Surrogate-model predictions

Pt(111) on a RuAl(110) substrate was studied in estimated r2SCAN+rVV10, where its interfacial work of separation equals 4.9 J m-2.
Within estimated r2SCAN+rVV10, Au(111) on a NbAs2(001) substrate is found to have an interfacial work of separation of 2.4 J m-2.
Rb2O(111) on a GaAs(111)A substrate was studied in estimated r2SCAN+rVV10, where its interfacial work of separation equals 0.5 J m-2.
K2S3(010) on a c-BN(110) substrate was studied in estimated r2SCAN+rVV10, where its interfacial work of separation equals 0.5 J m-2.
Re(0001) on a Cr5B3(112) substrate was studied in estimated r2SCAN+rVV10, where its interfacial work of separation equals 5.6 J m-2.
Within estimated r2SCAN+rVV10, P63/mmc Ta4AlC3(0001) on I-42d ZnCN2(110) (remark: this method failed a lab check: work of separation) is found to have an interfacial work of separation of 1.5 J m-2.
Within estimated r2SCAN+rVV10, hexagonal CdSe(10-10) on a CaMg2N2(10-11) substrate is found to have an interfacial work of separation of 0.6 J m-2.
Au(001) on VSi2(11−21) (C40 structure) was studied in estimated r2SCAN+rVV10 (remark: this method has passed no lab check, and failed one on pairs that react), where its interfacial work of separation equals 2.7 J m-2.